# Values estimated by a neural network for real and hypothetical materials (not calculations)

At the ML-DFT-r2SCAN level, Ti3ZnPt2PbSe9 in P-3m1 shows a predicted E_gap of 0.00 eV.